# Neural-network predictions for possibly hypothetical materials

Crystal; Symmetry; System; Functional; Remark; Result
BiNbO4; Pnna; (101) surface, from the bulk band edges; ML-r2SCAN meta-GGA; -; IP 6.17 eV
amorphous B₅₁H₃₇N₁₂ (1.746 g/cc); -; -; ML-r2SCAN+rVV10; a learned potential made the glass; tensile modulus 120 GPa
Sr3MgBi2Os2O12; P21; -; ML-r2SCAN meta-GGA; without LO-TO splitting; highest optical phonon frequency at Γ 762 cm⁻¹
cubic BaSnO₃(100) on top of cubic Lu₂O₃(110); -; -; ML-r2SCAN+rVV10 with HSE06 band edges; -; valence band step from the substrate to the film -0.29 eV